These calculated values have been blurred a little, so none is exact.

In the case of a film of cubic GaAs(100) on orthorhombic AlInN$_2$(100) [wurtzite (11-20)], the conduction band offset (GaAs relative to AlInN$_2$) from approximate r2SCAN+rVV10 with HSE06 band edges is 0.0 eV.
The approximate HSE06 hybrid DFT prediction for the partition energy E$_{part}$ (in In$_{0.25}$Ga$_{0.75}$As − in GaAs) of In$_{0.25}$Ga$_{0.75}$As on (001) GaAs with Se substitution for As at the interface (1.56×10¹⁴ cm⁻²) is about -0.3 eV.
Checked the approximate r2SCAN (VASP, unrelaxed, k points: 4) change in electron Schottky barrier height for the As-on-Ge defect in atomic layer 3 (site 1, next to 4 Ge atoms) of the Ge/amorphous Ti$_{0.50}$Ge$_{0.50}$ junction, sample 2 and got about -0.37 eV.
Next is tantalum containing dissolved titanium at 900 kelvin, where approximate r2SCAN meta-GGA puts the GB segregation free energy at about -0.49 eV.
Here the pairing energy for p-type limit, E$_F$ = E$_v$ (positive = bound) for the calcium-sulfur pair (Ca$_{Al}$–S$_{N}$) in wurtzite aluminum nitride (P6$_3$mc) is given by approximate HSE06 hybrid DFT as -0.23 eV.
The approximate HSE06 hybrid DFT functional places the metastable charge-state transition level (4-/5-) under the CBM for the gallium-tungsten pair (Ga$_{Hf}$–W$_{Hf}$) in ordered Hf$_{0.5}$Zr$_{0.5}$O$_2$ (Pc, ordered alloy phase) (remark: some electrons of Ga_Hf–W_Hf(-4) may be the host's own; a level of Ga_Hf–W_Hf may be missing) at about 0.51 eV.
Approximate HSE06 hybrid DFT pairing energy for (O$_{N}$–Si$_{Al}$)$^{0}$ from O$_{N}^{-}$ + Si$_{Al}^{+}$ (positive = bound) for the oxygen-silicon pair (O$_{N}$–Si$_{Al}$) in 2H-aluminum nitride: 1.20 eV.
For the carbon-silicon pair (C$_{O}$–Si$_{Hf}$) in ordered Hf$_{0.5}$Zr$_{0.5}$O$_2$ (Pc, ordered alloy phase), we find the approximate r2SCAN meta-GGA pairing energy for (C$_{O}$–Si$_{Hf}$)$^{2-}$ from C$_{O}^{2-}$ + Si$_{Hf}^{0}$ (positive = bound) to be 1.1 eV.
The conduction band offset (Sr$_2$Si relative to SiO$_2$) for Pnma Sr2Si(100) on I-42d SiO2(001), according to approximate r2SCAN+rVV10 with HSE06 band edges, is -0.2 eV.
In approximate HSE06 hybrid DFT, the pairing energy for neutral defects (positive = bound) associated with the magnesium-zinc pair (Mg$_{In}$–Zn$_{In}$) in cubic indium oxide is about 1.46 eV.
Within approximate HSE06 hybrid DFT, the pairing energy for (Ge$_{Y}$–Hf$_{Y}$)$^{2+}$ from Ge$_{Y}^{+}$ + Hf$_{Y}^{+}$ (positive = bound) for the germanium-hafnium pair (Ge$_{Y}$–Hf$_{Y}$) in cubic yttrium oxide comes to 0.08 eV.
Result for the vacancy-vacancy pair (V$_{Mg}$–V$_{Mg}$) in magnesium oxide (Fm$\bar{3}$m) (remark: the host may rearrange around v_Mg–v_Mg(+1); a lower state of v_Mg–v_Mg(+1) may be missing; v_Mg–v_Mg(0) can rearrange into a lower defect; the host may rearrange around v_Mg–v_Mg(0)), approximate r2SCAN meta-GGA level, charge-state transition level (+/0) referenced to the VBM: about 0.3 eV.
